These calculated values have been blurred a little, so none is exact.

Turning to a calcium–calcium defect pair (Ca_La–Ca_La) in rhombohedral perovskite LaAlO₃, the approximate HSE06 pair binding energy for n-type limit, E_F = E_c (energy cost of separating the pair) amounts to about 0.03 eV.
If you need the E_F − E_v at the interface for Pm-3m LaSn3(100) on Pna21 CdP2(100) (remark: this method failed a lab check: a barrier's change between two metals on one substrate), approximate r²SCAN+rVV10 with HSE06 band edges gives 0.90 eV.
Our approximate HSE06 estimate of the pair binding energy for n-type limit, E_F = E_c (energy cost of separating the pair) for a silicon–aluminum defect pair (Si_Ga–Al_Ga) in InGaZnO₄ (P2/m, monoclinic, ordered alloy) is about -0.08 eV.
For the (-/2-) defect level above the top of the valence band of a vacancy–magnesium defect pair (V_B–Mg_B) in h-BN (remark: Mg_B–v_B(-1) has rearranged away from the named sites; Mg_B–v_B(-2) may not be converged; Mg_B–v_B can rearrange into a lower defect), approximate HSE06 yields 3.05 eV.
The value we adopt for the approximate r²SCAN+rVV10 with HSE06 band edges VBO (SiB₃ − CrSi₂) of SiB₃ (010) deposited on CrSi₂ (101̄0) is -1.0 eV.
Approximate r2SCAN puts the highest transition state energy for dopant hopping for vacancy-mediated antimony diffusion on the arsenic sublattice in zincblende AlAs (+1 charge state) (remark: The lowest form's or the saddle's largest moves, in the smaller cell and then in HSE06, add up to over 0.8 Å, so HSE06's value is less sure) at 1.49 eV.
[approximate r2SCAN] The pair binding energy for C_N′ + Hf_Al• -> (C_N–Hf_Al)× (energy cost of separating the pair) for a hafnium–carbon defect pair (Hf_Al–C_N) in w-AlN is about 0.7 eV.
The entry for GaS (0001) deposited on SrMg₂Sb₂ (0001) records the approximate r²SCAN+rVV10 with HSE06 band edges CBO (GaS − SrMg₂Sb₂) as about -1.37 eV.
Approximate r2SCAN puts the energy barrier for three-dimensional migration for vacancy-mediated beryllium diffusion on the scandium sublattice in bixbyite Sc₂O₃ (-4 charge state) (remark: The guest and the vacancy have formal charges of one sign, so they may repel, and be kept together only by the definition) at about 2.4 eV.
Estimated work of separation for P-4m2 InGaP2(112) [zincblende (110)] on Pnnm PtO2(100) (approximate r²SCAN+rVV10): about 2.60 J m-2.
Approximate r²SCAN+rVV10 unrelaxed interfacial cleavage energy for ML α-In₂Se₃ (octahedral In down) supported on In (001): about 0.89 J m-2.
Note on a silicon–magnesium defect pair (Si_Al–Mg_Al) in rhombohedral LaAlO₃: pair binding energy for Mg_Al′ + Si_Al• -> (Mg_Al–Si_Al)× (energy cost of separating the pair) with approximate HSE06 is about 0.86 eV.
The short answer is that the approximate r2SCAN lowest total energy found for defects 3.84 Å apart minus that of the nearest pair in the -4 charge state for a calcium–carbon defect pair (Ca_Hf–C_O) in monoclinic HfO₂ is -0.95 eV.
In approximate HSE06, the pair binding energy for neutral defects (energy cost of separating the pair) associated with a nitrogen–germanium defect pair (N_O–Ge_Ga) in monoclinic Ga₂O₃ is 2.91 eV.
